Rough figures, taken from calculations and perturbed at random

At the approximate HSE06 level, Ca on Al's site in wurtzite AlN (P63mc) shows a transition level below conduction band (0/-1) of 4.97 eV. At the approximate HSE06 level, a complex of Be substituting for In and Zn substituting for In in InP (indium phosphide) (remark: the host may rearrange around Be_In–Zn_In(0)) shows a transition level below conduction band (0/-2) of 1.03 eV. According to approximate HSE06, a complex of N substituting for O and Y substituting for Ge in alpha-quartz germanium dioxide (remark: N_O–Y_Ge can rearrange into a lower defect) has a transition level below conduction band (0/-1) of 2.17 eV. According to approximate HSE06, C on O's site next to F on O's site in monoclinic HfO2 (P21/c) (remark: C_O–F_O(+5) may not be converged) has a transition level below conduction band (+5/+4) of 4.07 eV. At the approximate HSE06 level, a complex of C substituting for O and Hf substituting for Al in corundum (alumina) shows a transition level below conduction band (+2/+1) of 4.94 eV. At the approximate HSE06 level, Ge on La's site next to N on O's site in hexagonal La2O3 (P-3m1) (remark: Ge_La–N_O(+8) may not be converged; Ge_La–N_O(+6) may not be converged) shows a transition level below conduction band (+8/+6) of 4.83 eV. According to approximate HSE06, a complex of substitutional Mg and a C self-interstitial in diamond (carbon) has a transition level below conduction band (-1/-2) of 0.89 eV. At the approximate HSE06 level, a complex of Be substituting for Ga and a Ga vacancy in GaAs (gallium arsenide) (remark: Be_Ga–v_Ga can rearrange into a lower defect) shows a transition level below conduction band (-3/-4) of -0.4 eV.